Note: every value here is a machine-learned estimate of the named method's result; none was calculated or measured. Some random noise has been added.

The estimated DFT-r2SCAN value of the work of separation (relaxed, with the impurity staying on whichever surface gives the lower energy) for the Ag(111)-on-MoO2(-101) interface carrying Cl at an areal density of 10.2 nm^-2 (remark: not checked against measurements) is 0.6 J m-2.
Going by estimated DFT-r2SCAN, the work of separation after relaxation for the Na(110)/Ti-terminated Ti5Si3(10-11) junction incorporating 1.1e15 atoms/cm² of C (remark: not checked against measurements) should be about 1.1 J m-2.
If estimated DFT-r2SCAN is used for the interface between Au(111) and Ti-terminated PbTiO3(100) containing Al impurities at 7.7e14 cm⁻² (remark: not checked against measurements), the resulting relaxed separation work (lower of the values for leaving the impurity on the film or on the substrate) is 1.18 J m-2.
Within the estimated DFT-r2SCAN approximation, the work of separation (relaxed, with the impurity staying on whichever surface gives the lower energy) for PtSi(210) covered first with 2.8e14 H atoms per square centimetre and then with Sn(100) (remark: not checked against measurements) takes the value 1.1 J m-2.
Within the estimated DFT-r2SCAN approximation, the work of adhesion (energy per area to part the interface into relaxed surfaces, leaving the impurity where the energy is lower) for bixbyite-type In2O3(110) covered first with 2.8 atoms of F per square nanometre and then with Ta(110) (remark: not checked against measurements) takes the value 2.6 J m-2.
Checked the estimated DFT-r2SCAN work of separation (relaxed, with the impurity staying on whichever surface gives the lower energy) for CuAu(101) in contact with ZnF2(110) across an interface containing an amount of Cr equivalent to 2/3 ML (remark: not checked against measurements) and got 1.4 J m-2.
If you need the film-substrate work of separation (including relaxation, with the impurity remaining on the surface where it is more stable) for the Ru(0001)/B-terminated ZrB2(0001) interface with 0.38 ML of P (remark: this method has passed no lab check, and failed one on pairs that react), estimated r2SCAN+rVV10 gives 2.6 J m-2.
Turning to MoO2(010) covered first with 12.1 atoms of Cl per square nanometre and then with Sn(100) (remark: this method has passed no lab check, and failed one on pairs that react), the estimated r2SCAN+rVV10 relaxed separation work amounts to 0.7 J m-2.
Property: relaxed work of separation (impurity left on the energetically preferred surface); system: a film of Pt(111) on LaInO3(001) with 12.3 atoms/nm² of O at the interface (remark: not checked against measurements); estimated DFT-r2SCAN value: about 0.70 J m-2.
For the Ta(110)-on-C-terminated Ti3AlC(111) interface carrying Mg at 1/2 monolayer coverage (remark: this method has passed no lab check, and failed one on pairs that react), the estimated r2SCAN+rVV10 work of separation after relaxation is 2.4 J m-2.
In the estimated r2SCAN+rVV10 description of the interface between Pt(001) and β-silicon nitride-type Si3N4(0001) containing O at 1/3 monolayer coverage (remark: this method failed its lab check), the work of separation (relaxed separated slabs minus the joined interface, per unit area, with the impurity on its preferred side) is 2.1 J m-2.
